Surrogate-model predictions

At the estimated r2SCAN level, vacancy-mediated Au_Si (V_Si partner) carrying total charge +1 in SiC [F-43m] (3C) shows a migration barrier of 4.44 eV.

At the ML-r2SCAN level, S hopping via vacancies in HfO2 [P21/c] (monoclinic, on O's site, paired with a vacancy of O, charge -2) shows a migration barrier of 3.35 eV.